Estimated by a model fitted to DFT

Calculations on the PrMg<sub>2</sub>(110)/Li(110) interface with surrogate r²SCAN+rVV10 yield a work of separation of 1.33 J m⁻².

Calculations on the TiRe(110)/Ti(10-11) interface with surrogate r²SCAN+rVV10 yield a work of separation of 4.94 J m⁻².